Machine-learning estimates, not calculations

Task: estimate the surrogate r²SCAN+rVV10 result for MoO3 (100) (Pnma) on top of SrMoO4 (001) (I41/a).
Answer: work of separation W_sep 0.53 J m⁻²

Task: estimate the surrogate r²SCAN+rVV10 result for Ta4N5 (100) (I4/m) on top of BaZnO2 (10-10) (P3121) (remark: this method failed a lab check: work of separation).
Answer: work of separation W_sep 2.22 J m⁻²

Task: estimate the surrogate r²SCAN+rVV10 result for SrMg (110) (Pm-3m) on top of HfSi (001) (Pnma).
Answer: work of separation W_sep 1.72 J m⁻²

Q: What does surrogate r²SCAN+rVV10 give for SrSn (010) (Cmcm) on top of GaN (11-20) (P63mc) (remark: this method failed a lab check: work of separation)?
A: The work of separation W_sep is 0.9 J m⁻².